# Neural-network predictions for real and hypothetical materials (not simulated directly)

[ML-r²SCAN] tetragonal Ca₂Cu₃ZnAl₄ in P4̄m2: electrical resistivity at 300 K = 12 μΩ cm
[ML-r²SCAN] tetragonal Nb₃S₂ in I4/mmm: electrical resistivity at 300 K = 30 μΩ cm
[ML-r²SCAN] monoclinic Ca₂IrGa₆ in C2/m: electrical resistivity at 300 K = 40 μΩ cm
[ML-PBEsol + SOC] tetragonal TaW₇ in P4/mmm: electrical resistivity at 300 K = 5 μΩ cm
[ML-r²SCAN] ThVGeRh in P6/mmm: electrical resistivity at 300 K = 64 μΩ cm
[ML-r²SCAN] cubic Ti₃S₂ in Fd3̄m: electrical resistivity at 300 K = 97 μΩ cm
[ML-GGA-PBEsol] tetragonal FZnCo₃ in I4mm: electrical resistivity at 300 K = 21 μΩ cm
[ML-r²SCAN] hexagonal MoIrAl₃ in P6̄2m: electrical resistivity at 300 K = 25 μΩ cm
[ML-r²SCAN] tetragonal Nb₃As₂ in P4/m: electrical resistivity at 300 K = 75 μΩ cm
[ML-r²SCAN] orthorhombic Zr₃Ti₃Si₅ in Pmc2₁: electrical resistivity at 300 K = 49 μΩ cm
[ML-GGA-PBEsol] hexagonal Th₃TiGe₅ in P6₃/mcm: electrical resistivity at 300 K = 61 μΩ cm
[ML-r²SCAN] triclinic Ba₂InSn₈ in P1̄: electrical resistivity at 300 K = 81 μΩ cm
[ML-r²SCAN] trigonal LiLa₂Al₆Zn₂Cu in P3m1: electrical resistivity at 300 K = 28 μΩ cm
[ML-r²SCAN] hexagonal YMg₂ in P6₃/mmc: electrical resistivity at 300 K = 46 μΩ cm
[ML-r²SCAN] tetragonal TmHfZr₂Ti₂In₂B₂ in P4/mmm: electrical resistivity at 300 K = 69 μΩ cm
[ML-r²SCAN] tetragonal HfNb₄C₄N in I4/mmm: electrical resistivity at 300 K = 35 μΩ cm
[ML-r²SCAN] HfWC2 in R-3m: electrical resistivity at 300 K = 40 μΩ cm
[ML-r²SCAN] NbRuGa in P63/mmc: electrical resistivity at 300 K = 34 μΩ cm
[ML-r²SCAN] Y3AlN in Pm-3m: electrical resistivity at 300 K = 26 μΩ cm
[ML-GGA-PBEsol] monoclinic Sc₆C₂O₂N in C2/m: electrical resistivity at 300 K = 19 μΩ cm
[ML-r²SCAN] orthorhombic Cr₃Ni₃B₂P₇W₅ in Pmn2₁: electrical resistivity at 300 K = 80 μΩ cm
[ML-PBEsol + SOC] Li3Au2In3 in R3m: electrical resistivity at 300 K = 13 μΩ cm
[ML-r²SCAN] orthorhombic VW₃Mo₂ in Cmmm: electrical resistivity at 300 K = 5 μΩ cm
[ML-r²SCAN] tetragonal MgAu₂ in I4/mmm: electrical resistivity at 300 K = 5 μΩ cm